LaH2Br (R-3m) was studied in ML-r2SCAN+rVV10, where its electron mass (in the ab plane) equals 1.7 m_e.

Within ML-r2SCAN+rVV10, CsErS2 (cesium erbium sulfide) (P63/mmc) is found to have an electron mass (in the ab plane) of 0.5 m_e.

TlAgSrF6 (thallium silver strontium fluoride) (P42nm) was studied in ML-r2SCAN, where its electron mass (in the ab plane) equals 0.7 m_e.

Within ML-r2SCAN, Cs2TlIBr2 (P-3m1) is found to have an electron mass (in the ab plane) of 0.5 m_e.

Li2AuF6 (lithium gold fluoride) (P-31m) was studied in ML-r2SCAN, where its electron mass (in the ab plane) equals 14 m_e.

Ag2MgSnS4 (silver magnesium tin sulfide) (I-42m) was studied in ML-r2SCAN+rVV10, where its electron mass (in the ab plane) equals 0.22 m_e.

Mg2GaIn3O8 (magnesium gallium indium oxide) (R-3m) was studied in ML-r2SCAN+U, where its electron mass (in the ab plane) equals 0.27 m_e.

FrNaF6 (francium sodium fluoride) (R-3m) was studied in ML-r2SCAN, where its electron mass (in the ab plane) equals 12 m_e.

AgZnTaO4 (I-4) was studied in ML-r2SCAN, where its electron mass (in the ab plane) equals 0.5 m_e.

Within ML-r2SCAN+U, Fe4Sn2P2Pt2O23 (R3m) is found to have an electron mass (in the ab plane) of 7 m_e.

TmCr2O4 (I41/a) was studied in ML-r2SCAN, where its electron mass (in the ab plane) equals 2.8 m_e.

Within ML-r2SCAN+U, Ni2(TeO4)3 (R-3) is found to have an electron mass (in the ab plane) of 7 m_e.

Within ML-r2SCAN+rVV10, Rb10Te4S (I4/m) is found to have an electron mass (in the ab plane) of 0.4 m_e.

Within ML-r2SCAN+rVV10, CaLaAsTe (R3m) is found to have an electron mass (in the ab plane) of 0.4 m_e.

LiSrLaH6 (lithium strontium lanthanum hydride) (P3) was studied in ML-r2SCAN, where its electron mass (in the ab plane) equals 1.2 m_e.

Within ML-r2SCAN+rVV10, CsK2Mg2Cl7 (I4/mmm) is found to have an electron mass (in the ab plane) of 0.4 m_e.

Within ML-r2SCAN, Ba2ZnP2 (barium zinc phosphide) (P63/mmc) is found to have an electron mass (in the ab plane) of 0.6 m_e.

Ba3Ac2WO9 (barium actinium tungsten oxide) (P-3m1) was studied in ML-r2SCAN, where its electron mass (in the ab plane) equals 1.3 m_e.

Within ML-r2SCAN, SrCe2Se2F4 (I4/mmm) is found to have an electron mass (in the ab plane) of 0.7 m_e.

SrZrAs2O8 (P-3m1) was studied in ML-r2SCAN, where its electron mass (in the ab plane) equals 0.6 m_e.

Within ML-r2SCAN, SrHfV2As4O14 (P-3m1) is found to have an electron mass (in the ab plane) of 6 m_e.

Within ML-r2SCAN, Rb3Pd2H9 (P63/mmc) is found to have an electron mass (in the ab plane) of 1.9 m_e.

Within ML-r2SCAN+rVV10, CsKO (cesium potassium oxide) (I4/mmm) is found to have an electron mass (in the ab plane) of 0.4 m_e.

Within ML-r2SCAN+rVV10, BaInAlSe4 (barium indium aluminum selenide) (P4/nbm) is found to have an electron mass (in the ab plane) of 0.4 m_e.

Within ML-r2SCAN, SrCs2Au3 (P4/mmm) is found to have an electron mass (in the ab plane) of 0.4 m_e.

Within ML-r2SCAN, Fr2KZn2F7 (francium potassium zinc fluoride) (I4/mmm) is found to have an electron mass (in the ab plane) of 0.4 m_e.

Li5Sm4Ge4O16F (I-4) was studied in ML-r2SCAN, where its electron mass (in the ab plane) equals 0.5 m_e.

Within ML-r2SCAN, LuGa3(BO3)4 (P-42m) is found to have an electron mass (in the ab plane) of 0.5 m_e.

Within ML-r2SCAN+rVV10, LiAt (P63mc) is found to have an electron mass (in the ab plane) of 0.26 m_e.

Within ML-r2SCAN, AgSnSeF (P4/nmm) is found to have an electron mass (in the ab plane) of 0.3 m_e.

Within ML-r2SCAN+rVV10, C18H48Si4Al (R3) is found to have an electron mass (in the ab plane) of 0.9 m_e.

Li2BaSbCl (P4/mmm) was studied in ML-r2SCAN+rVV10, where its electron mass (in the ab plane) equals 0.3 m_e.